compound, symmetry, functional, CBM effective mass [mₑ]
tetragonal Na2HCl, P4/nmm, ML-DFT-r2SCAN, 0.62